Estimated by a model fitted to DFT

Formula, Theory, Remark, Interfacial work of separation [J/m2]
CuAu (110) [P4/mmm]/ZrPtGe (001) [Pnma] interface, surrogate r²SCAN+rVV10, -, 3.1
Y2BiO2 (103) [I4/mmm]/MoSi2 (101) [I4/mmm] interface, surrogate r²SCAN+rVV10, -, 1.5
Cu (100) [Fm-3m]/TiGa3 (001) [I4/mmm] interface, surrogate r²SCAN+rVV10, -, 3
YZn (110) [Pm-3m]/AlAs (110) [F-43m] interface, surrogate r²SCAN+rVV10, this method failed a lab check: work of separation, 1.8